Estimates for ideal, clean interfaces

According to ML-estimated r²SCAN+rVV10, Ir(111)/V8N(110) has a work of interfacial separation of 6.31 J/m^2.